# Approximate values from a learned model for materials that may not exist (not calculations)

Calculations on the (101) facet of Na1 O9 Rb2 Re2 Zn1 in P4/mmm, No. 123 with ML-r2SCAN meta-GGA yield a surface formation energy of 0.45 J m-2.
Calculations on the (211) surface of MnRhCu2 in F-43m with ML-r²SCAN+rVV10 yield a surface formation energy of 2.25 J m-2.
With ML-r2SCAN meta-GGA, we obtain for Ga2 Rh1 Sc8 in C2/m, No. 12 a formation energy per atom of -0.45 eV/atom.
With an ML model of a learned potential, we obtain for a-Te-Sb (19 at.% Sb, balance Te) a mass density ρ_m of 6.07 g/cm³.
With ML-r2SCAN meta-GGA, we obtain for the (10-14) facet of Au3 B18 Pd1 Ti6 Zr8 in R-3m, No. 166 a surface formation energy of 2.50 J m-2.
Calculations on Cu2 F2 H3 O8 P2 Rb1 in C2/m, No. 12 with ML-r²SCAN+U yield a formation energy per atom of -1.91 eV/atom.
Calculations on P4/nmm ThOS(001) on Pm-3m SrZrO3(100) with ML-r²SCAN+rVV10 with HSE06 band edges yield a barrier height for holes going from ThOS to SrZrO3 of -0.23 eV.
Calculations on AlN (10-10) with a MoIr3 overlayer with ML-r²SCAN with HSE06 band edges (remark: this method failed a lab check) yield an electron Schottky barrier of 3.06 eV.
With ML-r²SCAN+rVV10 with HSE06 band edges, we obtain for Cmcm YSi(010) on I-42d CuInTe2(110), fit 2 (remark: this method failed a lab check) an electron Schottky barrier of 0.37 eV.
With ML-r²SCAN+rVV10, we obtain for a dilute Ni solute in elemental antimony (Sb) in R-3m, No. 166 an impurity solution energy relative to its pure element of 0.98 eV.
With ML-r²SCAN with HSE06 band edges, we obtain for interstitial Cu in LiAuF4 in C2/c (remark: further charges may be stable) a (0/-) defect level above the top of the valence band of 3.90 eV.
With ML-r2SCAN meta-GGA, we obtain for N8 P3 Sb1 Sn2 in Cmm2, No. 35 an electronic dielectric constant of 5.82.